Surrogate-model predictions

We ran surrogate r²SCAN+rVV10 on a Li (110)/Nb₂C (011̄1) stack (remark: this method has passed no lab check, and failed one on pairs that react) and found that its reversible work per unit area to separate the interface into two free surfaces is 1.98 J/m^2.
We ran surrogate r²SCAN+rVV10 on a TiN (001)/Al-ended Ti₃AlC₂ (0001) stack (remark: this method has passed no lab check, and failed one on pairs that react) and found that its reversible work per unit area to separate the interface into two free surfaces is 1.43 J/m^2.
When Pm-3n Nb3Sn(110) on R-3m RbHoSe2(10-14) is calculated with surrogate r²SCAN+rVV10 (remark: this method failed a lab check: work of separation), the work per unit area to separate the interface into two free surfaces is 1.4 J/m^2.
When BaTiF₆ (101̄0) covered by YZn (110) is calculated with surrogate r²SCAN+rVV10 (remark: this method failed a lab check: work of separation), the work per unit area to separate the interface into two free surfaces is 1.01 J/m^2.
When Hf₂S (101̄2) covered by Ta₂Se (001) is calculated with surrogate r²SCAN+rVV10, the work per unit area to separate the interface into two free surfaces is 1.94 J/m^2.
We ran surrogate r²SCAN+rVV10 on TiSe (101̄0) covered by TaSe₃ (102̄) and found that its work per unit area to separate the interface into two free surfaces is 0.9 J/m^2.
When Pbca ZnSb(010) on P63mc KSnAs(10-10) is calculated with surrogate r²SCAN+rVV10, the work per unit area to separate the interface into two free surfaces is 0.55 J/m^2.
We ran surrogate r²SCAN+rVV10 on Si (110) covered by Ta₂GaC (0001) (remark: this method failed a lab check: work of separation) and found that its work per unit area to separate the interface into two free surfaces is 4.24 J/m^2.
When Ga₃PO₇ (112̄0) covered by Ti₉Se₂ (010) is calculated with surrogate r²SCAN+rVV10 (remark: this method failed a lab check: work of separation), the work per unit area to separate the interface into two free surfaces is 2.72 J/m^2.
When I4/mmm In(101) on P6/mmm ThIr5(10-10) is calculated with surrogate r²SCAN+rVV10, the work per unit area to separate the interface into two free surfaces is 2.94 J/m^2.
We ran surrogate r²SCAN+rVV10 on SnSe (100) [Pnma] covered by RuAl (110) (remark: this method failed a lab check: work of separation) and found that its work per unit area to separate the interface into two free surfaces is 1.52 J/m^2.
When ThNi₂ (101̄1) covered by CoPt (001) is calculated with surrogate r²SCAN+rVV10, the work per unit area to separate the interface into two free surfaces is 4.12 J/m^2.